Learned estimates of DFT results for possibly hypothetical materials

ML-DFT (r2SCAN) predicts that tetragonal BaGa₄Pd₄ (P4₂/nmc) has a predicted E_gap with SO coupling of 0.00 eV.
ML-hybrid DFT (HSE06) gives tetragonal potassium diiodoargentate (I-42d) a predicted E_gap with SO coupling of 3.21 eV.
ML-hybrid DFT (HSE06) gives tetragonal MgMo₂Rh₇Sb₂Zn₄ (P4/nmm) a predicted E_gap with SO coupling of 0.00 eV.
ML-r2SCAN+U gives tetragonal Ca₄O₇V₃ (P4₂/m) a predicted E_gap with SO coupling of 1.66 eV.
ML-hybrid DFT (HSE06) gives monoclinic HfMnNaO₆Y (P2₁) a predicted E_gap with SO coupling of 3.49 eV.
ML-GW (G₀W₀@r2SCAN) predicts that tetragonal Mg₂S₄SeZn₃ (I-4m2) has a predicted E_gap with SO coupling of 4.08 eV.
ML-hybrid DFT (HSE06) predicts that triclinic C₇H₉NO₆S (P-1) has a predicted E_gap with SO coupling of 4.26 eV.
ML-DFT (r2SCAN) gives triclinic Ag₁₀Au₅C₅Sr₁₈Y₁₂ (P1) a predicted E_gap with SO coupling of 0.00 eV.